formula  space group  method  result
Be<sub>3</sub>HgF<sub>8</sub>  #146  ML-r²SCAN  hole effective mass 12.5 m₀
CaY<sub>2</sub>SnO<sub>6</sub>  #146  ML-r²SCAN  hole effective mass 5.5 m₀
Sc<sub>2</sub>TiO<sub>5</sub>  #115  ML-r²SCAN  hole effective mass 2.37 m₀
Ta<sub>2</sub>H<sub>11</sub>C<sub>9</sub>Cl<sub>11</sub>O<sub>4</sub>  #9  ML-r²SCAN+rVV10  hole effective mass 19.6 m₀
SnSiTe<sub>3</sub>  #14  ML-r²SCAN+rVV10, without spin-orbit coupling, averaged at 300 K, over all directions  mean hole effective mass m<sub>h</sub>* 0.61 m₀
Y7HfGeW7O32  P1  ML-r²SCAN+U  hole effective mass 11.6 m₀
RaClF  P4/nmm  ML-r²SCAN  hole effective mass 3.4 m₀
Li2Er5Ag4PbC2Br17  P21  ML-r²SCAN+rVV10  hole effective mass 3.06 m₀
BiMgS<sub>3</sub>  #14  ML-r²SCAN  hole effective mass 1.02 m₀
C<sub>8</sub>H<sub>8</sub>CdN<sub>4</sub>O<sub>2</sub>  #15  ML-r²SCAN+rVV10  hole effective mass 5.9 m₀
Sr3Ga2(SeO3)6  R-3c  ML-r²SCAN  hole effective mass 16.9 m₀
BaCa3Sn8I18Br6  P-1  ML-r²SCAN+rVV10  hole effective mass 1.16 m₀
C<sub>18</sub>H<sub>18</sub>ClNO  #2  ML-r²SCAN+rVV10  hole effective mass 9.9 m₀
C<sub>10</sub>H<sub>18</sub>O<sub>2</sub>  #5  ML-r²SCAN+rVV10  hole effective mass 9.1 m₀
B<sub>2</sub>SrMoO<sub>6</sub>  #14  ML-r²SCAN  hole effective mass 9.0 m₀
Zn<sub>4</sub>Ni<sub>5</sub>O<sub>12</sub>  #147  ML-r²SCAN+U  hole effective mass 3.7 m₀